| Formula | Space group | System | Theory | Remark | Result |
|---|---|---|---|---|---|
| Tl₈Rb₄Po₆Te₃S₉ | P2₁/m | - | ML-r2SCAN meta-GGA | - | ε_elec from r2SCAN 10.9 |
| BeY2C2 | Pmmn | - | ML-rev-vdW-DF2 | - | predicted E_g 0.00 eV |
| Bi₂Ca₂Ba | P-3m1 | - | ML-r2SCAN meta-GGA | - | electronic dielectric constant 7.97 |
| Co (0001) coating on C49-structured TiSi₂ (010) | - | - | ML-r²SCAN+rVV10 | this method failed a lab check | reversible work per unit area to separate the interface into two free surfaces 3.81 J m⁻² |
| AgMg (110) coating on Pt-terminated PtCoO₂ (0001) | - | - | ML-r²SCAN+rVV10 | this method failed a lab check | reversible work per unit area to separate the interface into two free surfaces 4.50 J m⁻² |
| glassy P₁₀S₇₉Se₁₁ | - | - | ML-r²SCAN+rVV10 | a learned potential made the glass | E-modulus 10.6 GPa |
| fcc rhodium | - | dilute Ru solute | ML-r2SCAN meta-GGA | - | solution energy referenced to the solute's elemental chemical potential 0.11 eV |
| Ag (001) coating on Ti-terminated TiB₂ (0001) | - | - | ML-r²SCAN+rVV10 | this method failed a lab check | reversible work per unit area to separate the interface into two free surfaces 3.33 J m⁻² |
| glassy SiYTiOxNy (Si:Y:Ti = 72:17:11, O:N = 81:19) | - | - | ML-r2SCAN meta-GGA | a learned potential made the glass | form. energy -2.68 eV per atom |
| InAgFr₂F₆ | Fm-3m | - | ML-HSE06 hybrid DFT | - | predicted E_g 3.96 eV |
| amorphous Al₂O₃/Zr₃Ir interface | - | - | ML-r2SCAN meta-GGA | a learned potential made the glass; this method failed a lab check | metal gate effective work function 3.65 eV |
| Ir₂P (100) on cubic ZnS (100), lattice match 2 | - | - | ML-r²SCAN+rVV10 with HSE06 band edges | this method failed a lab check | Schottky barrier Φ_n 1.75 eV |
| SrZnAs2O7 | P21/c | Sr and As on each other's sites, charge: 0 | ML-r2SCAN meta-GGA | - | energy cost of swapping two nearby atoms 5.49 eV |
| BaCaS2 | P63 | (11-20) surface, from the bulk band edges | ML-HSE06 hybrid DFT | - | E_vac − E_VBM 4.77 eV |
| amorphous HfO₂/largely disordered Zr₃Ti interface | - | - | ML-r2SCAN meta-GGA | a learned potential made the glass; this method failed a lab check | metal gate effective work function 3.57 eV |
| Ba3BeNb2O9 | Pbcm | Ba on Be's site, in the growth that favours it most | ML-r²SCAN with HSE06 band edges | further charges may be stable | midgap formation energy 3.36 eV |